Surrogate-model predictions

Q: What does surrogate r2SCAN meta-GGA give for aluminum interstitial migration in diamond-cubic Si (Fd-3m) (q=0)?
A: The migration barrier is 1.45 eV.

Q: What does ML-r2SCAN meta-GGA give for diffusion of silicon-site silver via silicon vacancies in C54 TiSi₂ (Fddd)?
A: The migration barrier is 1.34 eV.

Q: What does ML-predicted r2SCAN meta-GGA give for cobalt interstitial migration in hexagonal BN (P6₃/mmc) (q=0)?
A: The migration barrier is 0.23 eV.

Task: estimate the ML-r2SCAN meta-GGA result for Zr migration by the interstitial mechanism in WS2 (P63/mmc) (bulk 2H, charge +2).
Answer: migration barrier 1.59 eV